{"formula": "Cl6Cs2RbSc", "sg": "Fm-3m, No. 225", "xc": "ML-r2SCAN+rVV10", "mh* [m_0]": 3.22}
{"formula": "C4CaEu3O12", "sg": "R32, No. 155", "case": "substitutional Li impurity at the Eu site (LiEu)", "xc": "ML-DFT-HSE06", "remark": "further charges may be stable", "(0/−) CTL above the VBM [eV]": 0.55}
{"formula": "In2La2Mg12Si2Sn3", "sg": "C222, No. 21", "xc": "ML-DFT-r2SCAN", "shear modulus μ [GPa]": 35.4}
{"formula": "O6PbTi2", "sg": "P2_1/c, No. 14", "xc": "ML-DFT-HSE06", "ion-clamped dielectric constant": 5.81}